# A fitted model's guesses for materials that may not exist

We ran ML-r2SCAN with HSE06's shift on amorphous Ge29Ag50Te21 (remark: a learned potential made the glass; this method failed a lab check) and found that its estimated optical band gap Eg from the Tauc plot is 0.71 eV.

We ran ML-r2SCAN with HSE06's shift on amorphous Hf74Cu26 oxynitride with 11% N (remark: a learned potential made the glass; this method failed a lab check) and found that its estimated optical band gap Eg from the Tauc plot is 3.82 eV.